Machine-learning estimates for possibly hypothetical materials.

At the ML-r2SCAN + spin-orbit coupling level, N2Rh4S9 in Pnna shows a conduction band spin-splitting energy of 0.0 meV.